{"formula": "RbK3Cu12Se8", "sg": "No. 166", "xc": "ML-DFT (r2SCAN)", "clamped-ion permittivity ε∞ computed with the r2SCAN functional": 5.5}
{"formula": "Ge4Fe2Ga5", "sg": "No. 10", "xc": "ML-DFT (r2SCAN)", "ħω_p [eV]": 2.8}
{"formula": "Zr5Ga3O", "sg": "No. 193", "xc": "ML-DFT (r2SCAN)", "ħω_p [eV]": 2.4}
{"formula": "TiPdGe on AlN(10-10)", "xc": "ML-DFT (r2SCAN)", "γ_int [J/m²]": 2.0}